LaCaCd (P-62m); ML-r2SCAN meta-GGA; predicted energy band gap: 0.00 eV
yttrium monosilicide (001) [Cmcm]/AlGaN<sub>2</sub>(100) [Pmc2<sub>1</sub>] [wurtzite (11-20)] interface; ML-r2SCAN+rVV10 with HSE06 band edges (remark: this method failed a lab check); n-SBH: 1.72 eV
PdTeSe in bilayer form; ML-r2SCAN+rVV10 (remark: this method failed a lab check); separation work: 0.597 J m-2
Ga2(SeO3)3 (P63/m), (11-20) surface, from the bulk band edges; ML-HSE06 hybrid DFT; VBM depth below vacuum: 9.02 eV
platinum(111) bonded to titanium carbide (001); ML-r2SCAN+rVV10 (remark: this method failed a lab check); work of interfacial separation per unit area: 3.34 J m-2
Al<sub>7</sub>GaW<sub>8</sub>Au<sub>8</sub>O<sub>48</sub> (P-1); ML-r2SCAN meta-GGA; CBM effective mass: 3.9 m₀
K<sub>2</sub>Co<sub>2</sub>Te<sub>4</sub>O<sub>11</sub> (C2/m); ML-r2SCAN+rVV10; predicted energy band gap: 1.62 eV
Ho4Ge2O (I4/mmm), (103) surface; ML-r2SCAN meta-GGA; electron work function: 2.76 eV